Estimated by a model fitted to DFT

Crystal & Space group & Case & Method & Result \\
\hline
bixbyite In2O3 & Ia-3 & complex of an extra, interstitial Cl atom and a H interstitial & ML-estimated HSE06 & binding energy with pair and constituents neutral -0.1 eV \\
4H-SiC & - & B_Si-Te_Si pair & ML-estimated HSE06 & binding energy of the complex formed via B_Si(-1) + Te_Si(+1) → B_Si–Te_Si(0) 0.75 eV \\
zinc-blende InP & - & As on In's site next to Se on P's site & ML-estimated HSE06 & binding energy with pair and constituents neutral 0.59 eV \\
α-quartz SiO2 & P3221 & As at an O site next to P substituting for Si & ML-HSE06 & binding energy with the Fermi level at mid-gap 2.33 eV \\
hexagonal La2O3 & P-3m1 & complex of an iron atom at an interstitial site and an iron interstitial & surrogate HSE06 & Fermi-level-dependent binding energy at the conduction band's bottom 0.3 eV \\
wurtzite GaN & - & interstitial Fe atom adjacent to substitutional S on the N site & estimated HSE06 & energy released by the reaction S_N(+1) + Fe_i(+2) → S_N–Fe_i(+3) -1.23 eV \\
α-Al2O3 & - & complex of one Ba atom in place of a host Al atom and one P atom in place of a host O atom at nearest-neighbour separation & ML-HSE06 & energy lowering upon pairing, Ba_Al(-1) + P_O(0) → Ba_Al–P_O(-1) 0.63 eV \\
monoclinic HfO2 & - & nearest-neighbor pair of an yttrium atom occupying a hafnium site and substitutional boron on the hafnium sublattice & estimated HSE06 & binding energy (positive if they attract) (between neutral defects) 1.6 eV \\
monoclinic ZrO2 & - & iron substituting for zirconium beside calcium in place of one zirconium atom & ML-predicted HSE06 & complex binding energy for total charge 0 0.73 eV \\
C & Fd-3m & interstitial Na atom directly beside O on the C sublattice & ML-estimated HSE06 & binding energy associated with O_C(+1) + Na_i(+1) → O_C–Na_i(+2) -0.11 eV \\
beta-Si3N4 & P63/m & P occupying one N site paired with In on the Si sublattice at nearest-neighbour distance & surrogate HSE06 & complex binding energy for total charge 0 1.04 eV \\
diamond-cubic Ge & Fd-3m & Bi_Ge-Mn_i pair & ML-predicted HSE06 & complex binding energy for total charge +2 -0.09 eV \\